About these data: all values are estimated by a machine-learned model of the named method and are neither calculated nor measured. Some random noise has been added.

Evaluating the pair binding energy for a single Ta interstitial with Na on the Ti sublattice as its nearest neighbour in TiO2 (P42/mnm) (remark: all defects neutral) with ML-estimated HSE06 gives 6.8 eV.
Property: binding energy (cost of moving the two defects far apart, all species neutral); system: the Ba_Zn substitutional defect adjacent to the Sb_O substitutional defect in ZnO (P63mc); ML-estimated HSE06 value: about -0.8 eV.
Evaluating the defect-pair binding energy for interstitial B adjacent to an interstitial Ti atom in zinc-blende ZnS (remark: all defects neutral) with ML-estimated HSE06 gives 3.0 eV.
The ML-estimated HSE06 prediction for the neutral-pair binding energy (positive when the pair is more stable than its separate neutral parts) of the nearest-neighbour pair of the Hf_i defect and a single P atom replacing N in cubic BN is 0.8 eV.
